Estimates for ideal, clean interfaces

## FePt(101)/CsICl2(10-11)
estimated r2SCAN+rVV10 results
remark: this method failed a lab check: work of separation
work of separation: 1.42 J/m²

## β-W(111)/TaSi2(0001)
estimated r2SCAN+rVV10 results
work of separation: 4.98 J/m²

## Pt(110)/MnTe(10-10)
estimated r2SCAN+rVV10 results
remark: this method failed a lab check: work of separation
work of separation: 2.44 J/m²

## Cu(100)/BiOBr(001)
estimated r2SCAN+rVV10 results
remark: this method failed a lab check: work of separation
work of separation: 0.49 J/m²

## Pm-3m TmMg(100) on Im-3m Na(110)
estimated r2SCAN+rVV10 results
work of separation: 0.93 J/m²

## TmTl(110)/Si3Ge(112) [diamond structure (110)]
estimated r2SCAN+rVV10 results
remark: this method failed a lab check: work of separation
work of separation: 2.39 J/m²

## Bi(0001) on top of ReO3(110)
estimated r2SCAN+rVV10 results
remark: this method has passed no lab check, and failed one on pairs that react
work of separation: 0.4 J/m²

## NiSi2(110)/Ga2Se3(010)
estimated r2SCAN+rVV10 results
remark: this method failed a lab check: work of separation
work of separation: 0.85 J/m²

## Sr4As2O(001)/NaF(100)
estimated r2SCAN+rVV10 results
work of separation: 0.45 J/m²

## CuAl(10-1)/Ta(110)
estimated r2SCAN+rVV10 results
work of separation: 3.55 J/m²

## Pnma BiCuS2(100) on R-3m RbYS2(0001)
estimated r2SCAN+rVV10 results
work of separation: 0.41 J/m²

## Ir(001) on top of GaN(11−20)
estimated r2SCAN+rVV10 results
remark: this method failed its lab check
work of separation: 2.75 J/m²

## TiO2(101) (I4_1/amd)/Cs2PbCl6(110)
estimated r2SCAN+rVV10 results
work of separation: 0.32 J/m²

## Pnma PtGe(001) on P4/mbm V3B2(100)
estimated r2SCAN+rVV10 results
work of separation: 4.01 J/m²

## FeAs2(010)/Sr2Sn(100)
estimated r2SCAN+rVV10 results
work of separation: 1.33 J/m²

## NbTe2(20-1)/BaSiO3(001)
estimated r2SCAN+rVV10 results
remark: this method failed a lab check: work of separation
work of separation: 0.31 J/m²